Ta$_3$Nb$_8$TeIr$_{15}$Au (P$\bar{6}$m2) | ML-r²SCAN | shear elastic modulus: 104 GPa
SrCoP2O7 (C2) | ML-r²SCAN+U | shear elastic modulus: 44 GPa
Al2TeO6 (P321) | ML-r²SCAN | shear elastic modulus: 129 GPa
intermetallic CaNb$_2$Al$_4$ (I4/mmm) | ML-r²SCAN | shear elastic modulus: 68 GPa
intermetallic NiRu$_4$Ir (Amm2) | ML-r²SCAN | shear elastic modulus: 174 GPa
Mg$_2$RhNb$_3$O$_{12}$H$_2$ (P$\bar{1}$) | ML-GGA-PBEsol | shear elastic modulus: 53 GPa
intermetallic MnNi$_{14}$Co (Cmmm) | ML-r²SCAN | shear elastic modulus: 101 GPa
KBiSe$_2$ (potassium bismuth selenide) (P6$_3$/mmc) | ML-r²SCAN+rVV10 | shear elastic modulus: 22 GPa